Machine-learning estimates for possibly hypothetical materials (not simulated directly):

With ML-r2SCAN, we obtain for the rubidium nickel vanadium sulfide RbNiVS3 [No. 11] a resistivity times mean free path along worst axis of 552 ×10⁻¹⁶ Ω m². Calculations on intermetallic Nb2Mn2Sn [No. 136] with ML-r2SCAN yield a resistivity times mean free path along worst axis of 32.5 ×10⁻¹⁶ Ω m².